ML-r2SCAN meta-GGA predicts that Sr2CuAl7 (#99) has a lowest plasmon of 13 eV.